- BaMn<sub>2</sub>OS<sub>2</sub> [Pmmn, no. 59], (011) face, from the bulk band edges: ML-HSE ionization potential 5.02 eV
- K3PdGa3O8 [R-3m]: ML-r²SCAN estimated band gap 2.26 eV
- RbCdScSe3 [P21/m]: ML-r2SCAN+rVV10 mean electron mass 1.01 electron masses
- SrCa2Mg2O5 [R-3]: ML-r²SCAN energy of formation -2.93 eV per atom
- amorphous Ta<sub>2</sub>O<sub>5</sub>–Y<sub>2</sub>O<sub>3</sub>–Nb<sub>2</sub>O<sub>5</sub> (78 mol% Ta<sub>2</sub>O<sub>5</sub>, 15 mol% Y<sub>2</sub>O<sub>3</sub>, 7 mol% Nb<sub>2</sub>O<sub>5</sub>): ML-r2SCAN+rVV10 (remark: a learned potential made the glass) Young's modulus 91 GPa
- SnMo2O8 [P213]: ML-r²SCAN static permittivity 7.9
- Sc<sub>12</sub>Mn<sub>6</sub>Al<sub>2</sub>Ni<sub>7</sub>Ge<sub>2</sub>Rh<sub>7</sub> [P3m1, no. 156]: ML-r²SCAN energy of formation -0.67 eV per atom
- SrTeAs<sub>2</sub> [Pmm2, no. 25]: ML-HSE estimated band gap 0.00 eV